Estimates, from a fitted model

Columns: ML-estimated formation energy [eV per atom]; ML-estimated mean atomic volume [Å³]
Pu0.993Cd0.007S2 -1.86 21
CoMn₂TiUSi₂ -0.55 14.5
Zn₃Th₉As₁₄ -1.28 24
U₀.₇₇Ti₂.₂₃O₆ -3.39 11.8
hexagonal AmBr₃ (P6₃/m) -2.01 30
Th₀.₈Hf₀.₂Cl₄ -2.36 28
PuLiCs₂Cl₆ -2.38 30
WUO₅ -2.86 13.9
Na6U3TiO14 -2.89 13.8
PaK₂Cl₆ -2.29 30
U₂B₂SeO₁₀ -2.65 14.4
PuS₂ -1.86 21
PbTiTh₂O₇ -3.32 14.5
Pa3Si3As3P4 -0.85 21
Th₂Hf -0.12 30
Al₂UMgS₇ -1.44 22
Fe₂ThO₅ -2.60 12.6
NpBr₂ -1.79 30
GaU₂N₃ -1.34 14.0
UP2O9 (Pbca) -2.66 15.0
orthorhombic Bi₃U₂ (Fdd2) -0.45 30
Co2MoU2 -0.15 16.3
Na3PuS4 -1.48 23